| Formula | Space group | Case | Functional | Ionization energy [eV] |
|---|---|---|---|---|
| La3SbO7 | P-1 | (110) surface | ML-DFT (r2SCAN) | 5.18 |
| CdZnSeS(1 0 0) slab | Pmn21 | - | ML-DFT (r2SCAN) | 6.14 |
| VTe (vanadium monotelluride) | R-3m | (1 1 -1) surface | ML-DFT (r2SCAN) | 4.70 |
| CsRb2LiSn4 | Pnma | (001) surface | ML-DFT (r2SCAN) | 2.38 |
| BaSrGeTe4(1 1 -1) slab | Cc | - | ML-DFT (r2SCAN) | 4.92 |
| YCrSbO6 | P-31c | (11-20) surface | ML-DFT (r2SCAN) | 5.97 |
| CSnO4 | Pmc21 | (100) surface | ML-DFT (r2SCAN) | 8.06 |
| CaBNbO5 | Pbca | (001) surface | ML-DFT (r2SCAN) | 6.95 |
| ZnBe3Te4 | P63mc | (21-30) surface | ML-DFT (r2SCAN) | 5.50 |
| CuAlReO3P(0 0 1) slab | P-4m2 | - | ML-DFT (r2SCAN) | 4.88 |
| iron titanium bromide FeTiBr3 | P-31m | (10-11) surface | ML-DFT (r2SCAN) | 4.67 |
| AgInS2 (AIS) | R-3m | (10-17) surface | ML-DFT (r2SCAN) | 5.57 |
| stoiberite (Cu5V2O10) | - | (1 0 -2) surface | ML-DFT (r2SCAN) | 6.43 |
| sodium lithium bismuth bromide Na2LiBiBr6 | R3 | (01-12) surface | ML-DFT (r2SCAN) | 6.96 |
| ZrAl2Ni2SI2O13(11-20) slab | R3m | - | ML-DFT (PBEsol) | 6.20 |
| MgB4O7 (magnesium tetraborate) | F-43m | (1 1 0) surface | ML-r2SCAN+U | 7.41 |
| calcium zinc sulfide CaZn15S16 | P3m1 | (10-11) surface | ML-r2SCAN+rVV10 | 6.07 |
| GeSi | R-3m | (01-12) surface | ML-r2SCAN+rVV10 | 4.91 |
| ScAlO3 | P63/mmc | (10-10) surface | ML-DFT (r2SCAN) | 5.99 |
| Na6AcH21Ir3Br3(0 1 0) slab | P1 | - | ML-r2SCAN+rVV10 | 5.65 |
| Hf6WO6N6(10-10) slab | R-3 | - | ML-DFT (r2SCAN) | 5.65 |
| nickel titanium vanadium oxide NiTiV2O8 | Immm | (1 0 0) surface | ML-DFT (r2SCAN) | 7.65 |
| K2Zr3Pt3O13 | P63mc | (0001) surface | ML-DFT (r2SCAN) | 4.19 |
| manganese cadmium selenide Mn2CdSe3 | P-3m1 | (01-12) surface | ML-DFT (r2SCAN) | 4.92 |
| strontium calcium bismuth oxide SrCa6Bi2O10 | C2/m | (1 1 0) surface | ML-DFT (r2SCAN) | 3.84 |
| Ge3N4 (germanium(IV) nitride) | P-3m1 | (0001) surface | ML-DFT (r2SCAN) | 7.11 |
| TiSi2Sn2O8(11-23) slab | R3 | - | ML-r2SCAN+U | 6.13 |
| KNa3Sb4S8(1 0 0) slab | Fd-3m | - | ML-DFT (r2SCAN) | 4.83 |
| cesium titanium telluride Cs2TiTe3 | P21/c | (1 0 -1) surface | ML-DFT (r2SCAN) | 3.58 |
| chromium protactinium oxide CrPaO5 | C2 | (2 0 -1) surface | ML-DFT (r2SCAN) | 6.33 |
| SrBeAsH(11-20) slab | P3m1 | - | ML-r2SCAN+rVV10 | 4.40 |
| zinc beryllium sulfide ZnBeS2 | Cmmm | (1 1 0) surface | ML-DFT (r2SCAN) | 6.55 |